Neural-network predictions.

We ran ML-r²SCAN+rVV10 with HSE06 band edges on a cobalt-on-selenium substitution in Ag2Al2TeSe3 (No. 5) (under the most favorable growth conditions for the defect) (remark: further charges may be stable) and found that its defect formation energy at mid-gap is 2.19 eV.

We ran ML-r²SCAN with HSE06 band edges on a vacancy on the carbon sublattice in MgAl2C2 (No. 156) (under the most favorable growth conditions for the defect) (remark: further charges may be stable) and found that its defect formation energy at mid-gap is 2.13 eV.

We ran an ML model of the study of a defect (r²SCAN, against HSE06's band edges) on a hydrogen interstitial defect in MgSe (magnesium selenide) (No. 225) (remark: further charges may be stable) and found that its defect formation enthalpy at mid-gap EF under the growth conditions most favourable to the defect is 2.14 eV.

We ran ML-r²SCAN+rVV10 with HSE06 band edges on a gallium-on-indium substitution in InAlSb2 (No. 160) (under the most favorable growth conditions for the defect) (remark: further charges may be stable) and found that its defect formation energy at mid-gap is -0.04 eV.